Surrogate-model predictions

a LaZn(100)/Pt$_2$Si(100) stack was studied in surrogate r2SCAN+rVV10, where its work of separation per unit area equals 3.34 J/m2.
Within surrogate r2SCAN+rVV10, I4/mmm MoSi2(110) on I4/mmm Bi2O2Se(101) (remark: this method failed a lab check: work of separation) is found to have a work of separation per unit area of 0.92 J/m2.
Within surrogate r2SCAN+rVV10, a Ru(10$\bar{1}$0)/Pt$_2$Si(112) stack is found to have a work of separation per unit area of 4.8 J/m2.
Im-3m Fe(100) on I-42d CuGaTe2(110) was studied in surrogate r2SCAN+rVV10 (remark: this method failed a lab check: work of separation), where its work of separation per unit area equals 1.96 J/m2.